Crystal  Space group  System  Method  Monoisotopic lattice thermal conductivity [W/mK]
Ag2MnSnS4  I-4  at 300 K  ML-r2SCAN  0.78